Estimated by a model fitted to DFT

1. wurtzite AlN in P63mc, P occupying one Al site as a nearest neighbour of Si occupying one N site: ML-estimated HSE06 equilibrium binding energy at the valence band's top -1.62 eV
2. wurtzite ZnO, first-neighbour pair formed by substitutional N on the O site and a single Mg atom replacing Zn: surrogate HSE06 (remark: shallow levels aren't counted) location of ε(+3/0) above the valence band edge 0.45 eV
3. β-Ga2O3, Mn_i interstitial paired with a Na atom at an interstitial site: ML-HSE06 (remark: shallow levels aren't counted) ε(+4/+3) referenced to the valence band edge 1.04 eV
4. HfZrO4 in Pc, Y on Zr's site next to interstitial Hf, an ordered alloy: ML-estimated HSE06 (remark: shallow levels aren't counted) +3/+2 ionization level above the VBM 3.94 eV
5. alpha-quartz GeO2 in P3121, F on O's site next to interstitial vanadium (V, which isn't a vacancy): ML-predicted DFT-HSE06 complex binding energy (energy released on pairing) for neutral defects 2.81 eV
6. cubic GaP, beryllium in place of one gallium atom next to cadmium in place of one gallium atom: estimated HSE06 charge-conserving binding energy for Be_Ga(-1) + Cd_Ga(-1) → Be_Ga–Cd_Ga(-2) -0.29 eV
7. germanium, gallium atom occupying a germanium site paired with manganese substituting for germanium: ML-estimated HSE06 (remark: shallow levels aren't counted) transition level above valence band (0/-1) 0.49 eV
8. rutile SnO2, Nb_Sn-C_i complex: estimated HSE06 (remark: shallow levels aren't counted) transition level above valence band (+3/+1) 2.07 eV
9. LiTaO3 in R3c, cobalt migration by the interstitial mechanism, rhombohedral, charge 0: estimated r2SCAN energy barrier for diffusion (excluding formation) 0.78 eV
10. wurtzite GaN, nearest-neighbor pair of an extra, interstitial Ga atom and Li on the Ga site: surrogate HSE06 binding energy (positive if they attract) (Fermi level at the valence band's top) 3.77 eV
11. ZnTe in F-43m, F migration by the vacancy mechanism, zinc-blende, on Te's site, paired with a vacancy of Te, charge -1: ML-estimated r2SCAN energy barrier for diffusion (excluding formation) 2.03 eV
12. HfO2 in P21/c, migration of interstitial N, monoclinic, charge +3: estimated r2SCAN hopping barrier for long-range diffusion 1.9 eV